Estimated by a model fitted to DFT

compound & method & remark & result \\
\hline
orthorhombic Ta3N5(001) covered by cubic CsBr(110) & estimated r2SCAN+rVV10 & - & ideal work of separation (W_sep) 0.58 J/m² \\
C15 LuIr2(110) covered by monoclinic Pd5B2(100) & estimated r2SCAN+rVV10 & - & ideal work of separation (W_sep) 3.94 J/m² \\
cubic CoSi2(110) covered by bcc Mo(110) & estimated r2SCAN+rVV10 & - & ideal work of separation (W_sep) 4.78 J/m² \\
rock-salt MgO(100) covered by cubic ScPd3(100) & estimated r2SCAN+rVV10 & this method failed a lab check: work of separation & ideal work of separation (W_sep) 0.94 J/m² \\
Sr(001) deposited on MoO2(100) (tugarinovite structure) & estimated r2SCAN+rVV10 & this method has passed no lab check, and failed one on pairs that react & separation work 1.96 J/m² \\
orthorhombic Zn2SnO4(010) [spinel (110)] covered by trigonal Ge2As2Te5(0001) & estimated r2SCAN+rVV10 & - & ideal work of separation (W_sep) 0.51 J/m² \\
P4/mbm Mo3B2(100) on F-43m YNiBi(110) & estimated r2SCAN+rVV10 & this method failed a lab check: work of separation & ideal work of separation (W_sep) 2.97 J/m² \\
Immm Ti3B4(001) on Fm-3m Ag(110) & estimated r2SCAN+rVV10 & - & ideal work of separation (W_sep) 2.29 J/m² \\
δ-UO3(100) covered by cubic NdSe(100) & estimated r2SCAN+rVV10 & this method failed a lab check: work of separation & ideal work of separation (W_sep) 2.29 J/m² \\
cubic HfB12(111) covered by cementite-type Cr3C(010) & estimated r2SCAN+rVV10 & - & ideal work of separation (W_sep) 6.96 J/m² \\
rhombohedral CaPtF6(01-12) covered by orthorhombic TiGe2(001) & estimated r2SCAN+rVV10 & this method failed a lab check: work of separation & ideal work of separation (W_sep) 2.03 J/m² \\
rhombohedral KSmS2(10-14) covered by monoclinic As2Se3(010) & estimated r2SCAN+rVV10 & - & ideal work of separation (W_sep) 0.32 J/m² \\
cubic LaAlO3(100) covered by tetragonal TiGa3(112) & estimated r2SCAN+rVV10 & this method failed a lab check: work of separation & ideal work of separation (W_sep) 1.69 J/m² \\
Al(001) deposited on Al2O3(11−20) (corundum structure) & estimated r2SCAN+rVV10 & this method failed a lab check: a work of adhesion's change between two substrates & separation work 1.28 J/m² \\
Cu(001) deposited on Ta-terminated Ta2AlC(0001) (211 MAX structure) & estimated r2SCAN+rVV10 & this method has passed no lab check, and failed one on pairs that react & separation work 4.62 J/m² \\
tetragonal FePt(101) covered by orthorhombic Ir3Si4(100) & estimated r2SCAN+rVV10 & - & ideal work of separation (W_sep) 3.2 J/m² \\
tetragonal CdSnP2(110) covered by chalcopyrite MgGeAs2(110) & estimated r2SCAN+rVV10 & - & ideal work of separation (W_sep) 1.51 J/m² \\
orthorhombic CaAg(010) covered by hexagonal NiSb(10-10) & estimated r2SCAN+rVV10 & - & ideal work of separation (W_sep) 1.83 J/m² \\
cubic GaP(111)B covered by hexagonal BN(0001) & estimated r2SCAN+rVV10 & - & ideal work of separation (W_sep) 0.35 J/m² \\
I4/mmm MoSi2(101) on I4/mmm HfH2(101) & estimated r2SCAN+rVV10 & - & ideal work of separation (W_sep) 2.91 J/m² \\
hexagonal CaAgAs(10-10) covered by trigonal MgCl2(0001) & estimated r2SCAN+rVV10 & - & ideal work of separation (W_sep) 0.32 J/m² \\
rhombohedral GeTe(11-20) covered by orthorhombic Ni3B(011) & estimated r2SCAN+rVV10 & this method failed a lab check: work of separation & ideal work of separation (W_sep) 2.75 J/m² \\
Au(001) on V2C(110) (ζ-Fe2N structure) & estimated r2SCAN+rVV10 & this method has passed no lab check, and failed one on pairs that react & separation work 3.45 J/m² \\
cubic Co2MnGa(110) covered by TaN(11-20) [P-6m2] & estimated r2SCAN+rVV10 & - & ideal work of separation (W_sep) 3.75 J/m² \\
Cmcm ScSi(111) on Fm-3m NbC(100) & estimated r2SCAN+rVV10 & - & ideal work of separation (W_sep) 2.06 J/m² \\
antiperovskite Sr3BiN(110) covered by rhombohedral RbTbS2(10-14) & estimated r2SCAN+rVV10 & - & ideal work of separation (W_sep) 0.73 J/m² \\
Pm-3m YPd3(100) on Fm-3m ThSe(100) & estimated r2SCAN+rVV10 & - & ideal work of separation (W_sep) 2.83 J/m² \\
Cmcm VB(010) on Pnma BaCu2Se2(100) & estimated r2SCAN+rVV10 & this method failed a lab check: work of separation & ideal work of separation (W_sep) 3.2 J/m² \\
monoclinic Ga2S3(010) covered by monoclinic Nb2Se(001) & estimated r2SCAN+rVV10 & this method failed a lab check: work of separation & ideal work of separation (W_sep) 0.57 J/m² \\
tetragonal CuMnAs(100) covered by cubic Sc3InN(111) & estimated r2SCAN+rVV10 & - & ideal work of separation (W_sep) 2.46 J/m² \\
cubic NaBr(110) covered by cubic ScPt(110) & estimated r2SCAN+rVV10 & this method failed a lab check: work of separation & ideal work of separation (W_sep) 0.65 J/m² \\
hexagonal CdS(10-10) covered by orthorhombic PtSi(101) & estimated r2SCAN+rVV10 & this method failed a lab check: work of separation & ideal work of separation (W_sep) 1.1 J/m² \\